At the ML-r²SCAN+U level, Co₃Mn₅O₁₆ [Cm] shows a separation of the two highest valence bands in the VBM spin channel of 0.062 eV.

According to ML-r2SCAN meta-GGA, InAlCO [P6₃mc] has a F_vib(298 K) of 50 meV per atom.

At the ML-r²SCAN+rVV10 level, I4/mmm TaNi2(112) on P63/mcm Zr5Al3C(10-10) shows a work function difference (TaNi₂ minus Zr₅Al₃C) of -0.14 eV.

According to ML-r²SCAN + spin-orbit coupling, SrCa(WO4)2 [P-1] has an α (VB spin splitting) of 0.0000 eV Å.